# Machine-learning estimates (not simulated directly)

Calculations on K3VTe4 (Pnma, #62) with ML-r2SCAN+rVV10 yield a hole DOS effective mass of 1.60 m0. With ML-r2SCAN+U, we obtain for CsPbUCl6 (P-31c, #163) a hole DOS effective mass of 31.4 m0.